Properties predicted by machine learning for known or invented materials (not first-principles results).

Fe5Se6 (C2/m) | ML-r2SCAN meta-GGA | resistivity times mean free path: 39.0 ×10⁻¹⁶ Ω m²
orthorhombic Fe4GaSi (Pmc2_1) | ML-r2SCAN meta-GGA | resistivity times mean free path: 15.0 ×10⁻¹⁶ Ω m²
MnIr6Pt5 (Immm) | ML-r2SCAN meta-GGA | resistivity times mean free path: 9.7 ×10⁻¹⁶ Ω m²
tetragonal Mg3RuIn4 (P4/mmm) | ML-r2SCAN meta-GGA | resistivity times mean free path: 14.0 ×10⁻¹⁶ Ω m²